Estimates, from a fitted model

# ML-estimated point of fusion [K]; ML-estimated bulk modulus [GPa]
Mn<sub>2</sub>O: 1634 120
K<sub>2</sub>Tl<sub>4</sub>W<sub>2</sub>SeO<sub>11</sub>: 908 31
CaNi<sub>5</sub>: 1591 130
Mg<sub>4</sub>Pd<sub>7</sub>: 1502 120
PtP: 1382 190
Fe<sub>2</sub>Ir: 1849 200
Ir2Mn: 2197 240
Rb3YCl6: 1045 16
NdPt<sub>6</sub>: 2165 200
LiY(CO<sub>3</sub>)<sub>2</sub>: 1194 80
TbRe<sub>2</sub>: 2641 200
Cs<sub>2</sub>AlBr<sub>3</sub>Cl<sub>2</sub>: 666 11
LiONa: 1261 62
NH<sub>4</sub>HCl<sub>2</sub> (Pmna): 418 15
Ca<sub>5</sub>Pb<sub>3</sub> (I4/mcm): 1329 37
PrNi<sub>8</sub>: 1551 150